Rough figures, taken from calculations and perturbed at random

Crystal, Space group, Case, Method, Remark, Result
4H-SiC, P63mc, Sc on Si's site next to interstitial C, approximate hybrid DFT (HSE06), -, "pair binding energy for n-type limit, E_F = E_c (positive = bound) 0.23 eV"
monoclinic zirconium dioxide, -, V(Zr), approximate hybrid DFT (HSE06), the host may rearrange around v_Zr(0); the host may rearrange around v_Zr(-1); v_Zr can rearrange into a lower defect, acceptor ionization energy (0/-) 1.64 eV
diamond cubic silicon, Fd-3m, (Bi(Si) + Te(Si)) complex, approximate hybrid DFT (HSE06), -, pair binding energy for neutral defects (positive = bound) 0.16 eV
hexagonal gallium(III) nitride, -, (O(N) + N(i)) complex, approximate hybrid DFT (HSE06), O_N–N_i(-2) has rearranged away from the named sites, pair binding energy for O(N)^{+} + N(i)^{-} + 2 e⁻ → (O(N)-N(i))^{2-} (positive = bound) 2.15 eV
tetragonal titania, I4_1/amd, "In hopping between interstitial positions, anatase, q = +3", approximate hybrid DFT (HSE06), -, 3D migration barrier 0.7 eV
zinc-blende GaAs, F-43m, Se on As's site next to a vacancy of As, approximate hybrid DFT (HSE06), the host may rearrange around Se_As–v_As(0); Se_As–v_As can rearrange into a lower defect, (2+/0) CTL above the VBM 0.56 eV
HfSiO4, I41/amd, N on O's site next to Y on Hf's site, approximate hybrid DFT (HSE06), N_O–Y_Hf(+4) may not be converged; the host may rearrange around N_O–Y_Hf(+1); the host may rearrange around N_O–Y_Hf(+4), (4+/+) CTL above the VBM 0.56 eV
monoclinic HfO2, P21/c, Ba on Hf's site next to Sn on Hf's site, approximate hybrid DFT (HSE06), some electrons of Ba_Hf–Sn_Hf(-4) may be the host's own; the host may rearrange around Ba_Hf–Sn_Hf(-4), pair binding energy for Ba(Hf)^{2-} + Sn(Hf)^{2-} → (Ba(Hf)-Sn(Hf))^{4-} (positive = bound) -0.01 eV
wurtzite zinc(II) oxide, P6_3mc, (Ag(Zn) + N(O)) complex, approximate hybrid DFT (HSE06), -, (3+/2+) CTL above the VBM 0.18 eV
beta-silicon nitride, -, (P(Si) + V(N)) complex, approximate hybrid DFT (HSE06), P_Si–v_N can rearrange into a lower defect, pair binding energy for P(Si)^{-} + V(N)^{2-} → (P(Si)-V(N))^{3-} (positive = bound) 3.18 eV
quartz (silicon dioxide), P3_221, S(O), approximate hybrid DFT (HSE06), at or just beyond a band edge in HSE06, acceptor ionization energy (0/-) 8.47 eV
monoclinic HZO, Pc, "(W(Hf) + V(Zr)) complex, modeled as an ordered alloy", approximate hybrid DFT (HSE06), v_Zr can rearrange into a lower defect; a level of W_Hf–v_Zr may be missing, pair binding energy for W(Hf)^{2+} + V(Zr)^{4-} → (W(Hf)-V(Zr))^{2-} (positive = bound) 1.89 eV